A fitted model's guesses (not calculations)

ML-r2SCAN run on Cu5Pt4Ni (space group P4/mmm) finished: modulus of rigidity = 66 GPa